A fitted model's guesses for known or invented materials (not first-principles results)

CaAl$_4$O$_6$(001) surface (space group Cmcm) | ML-r²SCAN | tensile surface stress averaged over directions -0.21 N/m
Nb$_5$Sn$_3$(101) surface (space group I4/mcm) | ML-r²SCAN | tensile surface stress averaged over directions 1.86 N/m
GaSb (space group P63mc), (10-10) surface | ML-r²SCAN+rVV10 | tensile surface stress averaged over directions 0.37 N/m
Cu3VS4 (space group P-43m), (100) surface | ML-r²SCAN+rVV10 | tensile surface stress averaged over directions 0.04 N/m